Estimates, from a fitted model

# ML-estimated resistivity [μΩ-cm]; ML-estimated thermal expansion coefficient α [10⁻⁶/K]; ML-estimated melting point T_m [K]
MgCu3 = 3.70 18.5 1200
LiMgCdSi = 29.8 21.1 970
Er2.01Zn2.99Ge4 = 56 15.7 1200
Ba3PdSe = 134 20.6 1100
Mn2AlC = 91 11.6 1600
Nb1.8Cr0.2AlC = 54 8.4 2200
SrAl0.59Ga0.41Ge = 79 15.1 1300
LuGa2Fe2 = 89 13.8 1400
Eu0.9Ce0.1Cu5 = 12.3 16.9 1200
Ce0.16Gd0.84 = 153 11.5 1400
YbZnPd4 = 28.3 13.2 1500
Ir0.95Rh0.05 = 6.0 6.5 2600
HoB2Rh2O = 94 7.8 2100
Ni2PtTc = 18.1 9.8 1700
HoCd (I213) = 42.3 14.3 1400
Tb3Ni29Si4Ga10 = 82 12.4 1400
Sm2Pd2Al = 72 13.6 1400
SrCe2In2Pd4 = 72 14.7 1300
PtFeCoSi = 48.3 11.0 1400
LaAgSn3 = 44.7 15.8 1100
Nd(InB)2 = 33.5 11.6 1600
SmOs2B2 = 70 6.1 2200
NiBa(FeAs)4 (P4/mmm) = 168 15.9 1400
LuGa2 = 41.9 14.5 1500